crystal; theory; remark; φBn [eV]
Fm-3m Au(111) on I-42m Ag2BaGeS4(001); ML-r²SCAN+rVV10 with HSE06 band edges; this method failed a lab check; 0.9
fcc Pd(110)/tetragonal ZnGeAs2(001); ML-r²SCAN+rVV10 with HSE06 band edges; this method failed a lab check; 0.7
antifluorite Rh2P(100)/trigonal Ag2BaS2(10-11); ML-r²SCAN+rVV10 with HSE06 band edges; this method failed a lab check; 0.1
Pnma NiGe(011) on I-42d MgGeAs2(100); ML-r²SCAN+rVV10 with HSE06 band edges; this method failed a lab check; 0.9
Pnma PtSi(101) on P-6m2 GaSe(0001); ML-r²SCAN+rVV10 with HSE06 band edges; this method failed a lab check; 0.7
Pm-3m YPt3(110) on P-62m BaV(10-10); ML-r²SCAN+rVV10 with HSE06 band edges; this method failed a lab check; 0.5
tetragonal NbAs(103)/tetragonal CuInSe2(110); ML-r²SCAN+rVV10 with HSE06 band edges; this method failed a lab check; 0.0
hexagonal Ti2AlC(0001)/trigonal Se(10-10); ML-r²SCAN+rVV10 with HSE06 band edges; this method failed a lab check; 1.2